{"compound": "monoclinic B2O7Si2", "space_group": "C2/m, monoclinic", "method": "ML-r2SCAN meta-GGA", "εs": 7}
{"compound": "monoclinic Ag2MgTe5Y2", "space_group": "C2/m, monoclinic", "method": "ML-HSE06 hybrid DFT", "predicted bandgap energy [eV]": 1.2}
{"compound": "antifluorite Mg2Si(111)/TiO2(100) [P4_2/mnm]", "method": "ML-r2SCAN+rVV10", "remark": "this method failed a lab check", "ideal work of separation (W_sep) [J/m2]": 0.9}
{"compound": "monoclinic AlO2SeY", "space_group": "P2_1/m, monoclinic", "method": "ML-r2SCAN meta-GGA", "bulk elastic modulus [GPa]": 101}
{"compound": "BaSi6/Si(100), with interfacial Zr", "method": "ML-r2SCAN with HSE06 band edges", "remark": "this method failed a lab check", "n-type SBH [eV]": 0.3}
{"compound": "hexagonal Au2CaZn3", "space_group": "P6/mmm, hexagonal", "method": "ML-r2SCAN meta-GGA", "predicted bandgap energy [eV]": 0.0}
{"compound": "tetragonal F7GeRb3", "space_group": "P4/mbm, tetragonal", "method": "ML-r2SCAN meta-GGA", "effective mass of holes [m₀]": 4}
{"compound": "OsSbO4", "space_group": "P21/m", "system": "(010) surface, from the bulk band edges", "method": "ML-r2SCAN meta-GGA", "IP [eV]": 5.7}
{"compound": "tetragonal La2O4Zn", "space_group": "P4_2/ncm, tetragonal", "system": "neutral vacancy on the O sublattice, under oxygen-rich conditions", "method": "ML-r2SCAN meta-GGA", "ΔEf [eV]": 4.7}
{"compound": "trigonal LiNaSe2Zn", "space_group": "P3m1, trigonal", "method": "ML-r2SCAN meta-GGA", "bulk elastic modulus [GPa]": 38}
{"compound": "tetragonal MgNiPdSn", "space_group": "I-4m2, tetragonal", "method": "ML-r2SCAN meta-GGA", "predicted bandgap energy [eV]": 0.0}
{"compound": "Mo3S4/Si(111)", "method": "ML-r2SCAN with HSE06 band edges", "remark": "this method failed a lab check", "n-type SBH [eV]": 0.4}